Estimates, from a fitted model

Columns: ML-estimated bandgap [electronvolts]; ML-estimated rigidity [GPa]
Cs$_{2}$SrO$_{2}$ = 3.31 13.3
Ca$_{0.9}$Ba$_{0.1}$F$_{2}$ (Fm$\bar{3}$m) = 11.03 39.4
Si$_{0.01}$W$_{0.99}$S$_{2}$ = 2.07 41.9
Zn$_{0.3}$Cd$_{0.7}$S = 2.68 21.1
AlZn2LiCl2O3 (R32) = 5.97 22.3
Y$_{2}$MnGe$_{2}$S$_{6}$O = 2.39 29.4
Rb2Zn6S7 = 3.50 21.3
FeIn$_{2}$S$_{3.5}$Se$_{0.5}$ = 1.29 22.6